Surrogate-model predictions

| formula | symmetry | system | functional | result |
|---|---|---|---|---|
| 4H-CSi | - | Al atom occupying a C lattice site complexed with a Sc atom occupying a Si lattice site (AlC–ScSi) | ML-estimated hybrid DFT (HSE06) | binding energy Eb ((Al_C-Sc_Si)⁺¹ formed from Al_C⁺¹ + Sc_Si⁰, positive = bound) 1.53 eV |
| m-O₂Zr | - | C atom occupying an O lattice site complexed with a Cu interstitial (C_O–Cuᵢ) | ML-estimated hybrid DFT (HSE06) | binding energy Eb ((C_O-Cuᵢ)⁺² formed from C_O⁺¹ + Cuᵢ⁺¹, positive = bound) 0.82 eV |
| c-In₂O₃ | - | Sc atom occupying an In lattice site complexed with a Zn atom occupying an In lattice site (ScIn–ZnIn) | ML-hybrid DFT (HSE06) | binding energy Eb ((Sc_In-Zn_In)⁻¹ formed from Sc_In⁰ + Zn_In⁻¹, positive = bound) 0.06 eV |
| β-Ga₂O₃ | #12 | C atom occupying a Ga lattice site complexed with a N atom occupying an O lattice site (CGa–NO) | ML-predicted hybrid DFT (HSE06) | binding energy Eb ((C_Ga-N_O)⁺⁴ formed from C_Ga⁺¹ + N_O⁺³, positive = bound) 1.48 eV |
| theta-Al₂O₃ | - | P atom occupying an Al lattice site complexed with a H interstitial (P_Al–Hᵢ) | ML-hybrid DFT (HSE06) | binding energy Eb ((P_Al-Hᵢ)⁻³ formed from P_Al⁻² + Hᵢ⁻¹, positive = bound) 0.08 eV |
| m-HfO₂ | - | Nb atom occupying a Hf lattice site complexed with the Hf self-interstitial (Nb_Hf–Hfᵢ) | estimated hybrid DFT (HSE06) | binding energy Eb (neutral pair from neutral constituents, positive = bound) 1.65 eV |